Task: estimate the ML-r²SCAN result for crystalline HfC on an a-SiO₂ substrate (remark: a learned potential made the glass; this method failed a lab check).
Answer: eWF 4.30 eV

Task: estimate the ML-r²SCAN result for crystalline NbMnC₂ on an a-HfO₂ substrate, interfacial oxygen 4.5 nm⁻² (remark: a learned potential made the glass; this method failed a lab check).
Answer: eWF 4.10 eV

Q: What does ML-r²SCAN give for CuNb on an a-ZrO₂ substrate (remark: a learned potential made the glass; this method failed a lab check)?
A: The eWF is 3.98 eV.

Task: estimate the ML-r²SCAN result for Al3Zr on amorphous HfO2 with 4.5 O/nm² between them (remark: a learned potential made the glass; this method failed a lab check).
Answer: eWF 3.57 eV

Q: What does ML-r²SCAN give for Mn₃Cr on an a-Al₂O₃ substrate (remark: a learned potential made the glass; this method failed a lab check)?
A: The eWF is 4.19 eV.

Task: estimate the ML-r²SCAN result for NbSi on an a-HfO₂ substrate (remark: a learned potential made the glass; this method failed a lab check).
Answer: eWF 3.94 eV

Q: What does ML-r²SCAN give for Ti3Ir on amorphous HfSiO4 (remark: a learned potential made the glass; this method failed a lab check)?
A: The eWF is 3.94 eV.

Q: What does ML-r²SCAN give for Be₃Tl on an a-SiO₂ substrate (remark: a learned potential made the glass; this method failed a lab check)?
A: The eWF is 3.84 eV.

Task: estimate the ML-r²SCAN result for crystalline Re₃Cd on an a-Al₂O₃ substrate, interfacial oxygen 2 nm⁻² (remark: a learned potential made the glass; this method failed a lab check).
Answer: eWF 4.63 eV

Q: What does ML-r²SCAN give for largely disordered SrTi on amorphous HfSiO4 with 2 O/nm² between them (remark: a learned potential made the glass; this method failed a lab check)?
A: The eWF is 3.63 eV.

Q: What does ML-r²SCAN give for Ti3Ca on amorphous HfO2 (remark: a learned potential made the glass; this method failed a lab check)?
A: The eWF is 3.25 eV.

Q: What does ML-r²SCAN give for MoSr on an a-ZrO₂ substrate (remark: a learned potential made the glass; this method failed a lab check)?
A: The eWF is 3.56 eV.

Q: What does ML-r²SCAN give for largely disordered Sr3Ag on amorphous ZrO2 with 7 O/nm² between them (remark: a learned potential made the glass; this method failed a lab check)?
A: The eWF is 3.55 eV.

Q: What does ML-r²SCAN give for LuMo on an a-ZrO₂ substrate (remark: a learned potential made the glass; this method failed a lab check)?
A: The eWF is 3.59 eV.

Task: estimate the ML-r²SCAN result for Sb₃Cr on an a-HfSiO₄ substrate (remark: a learned potential made the glass; this method failed a lab check).
Answer: eWF 4.65 eV

Q: What does ML-r²SCAN give for crystalline Ir3Ni on amorphous HfSiO4 (remark: a learned potential made the glass; this method failed a lab check)?
A: The eWF is 5.30 eV.

Task: estimate the ML-r²SCAN result for Lu₃Pt on an a-ZrO₂ substrate, interfacial oxygen 4.5 nm⁻² (remark: a learned potential made the glass; this method failed a lab check).
Answer: eWF 3.47 eV

Q: What does ML-r²SCAN give for AlTi on an a-HfSiO₄ substrate, interfacial oxygen 2 nm⁻² (remark: a learned potential made the glass; this method failed a lab check)?
A: The eWF is 4.06 eV.

Q: What does ML-r²SCAN give for crystalline TiVN₂ on an a-Al₂O₃ substrate, interfacial oxygen 4.5 nm⁻² (remark: a learned potential made the glass; this method failed a lab check)?
A: The eWF is 5.63 eV.

Q: What does ML-r²SCAN give for crystalline Sc₃Si on an a-HfO₂ substrate, interfacial oxygen 7 nm⁻² (remark: a learned potential made the glass; this method failed a lab check)?
A: The eWF is 3.36 eV.

Q: What does ML-r²SCAN give for Pb₃Ta on an a-Al₂O₃ substrate, interfacial oxygen 2 nm⁻² (remark: a learned potential made the glass; this method failed a lab check)?
A: The eWF is 4.34 eV.

Task: estimate the ML-r²SCAN result for largely disordered BaMo on an a-HfSiO₄ substrate (remark: a learned potential made the glass; this method failed a lab check).
Answer: eWF 3.54 eV

Q: What does ML-r²SCAN give for crystalline Ti₃HfN₄ on an a-ZrO₂ substrate (remark: a learned potential made the glass; this method failed a lab check)?
A: The eWF is 3.60 eV.

Task: estimate the ML-r²SCAN result for RhTi on an a-Al₂O₃ substrate (remark: a learned potential made the glass; this method failed a lab check).
Answer: eWF 4.00 eV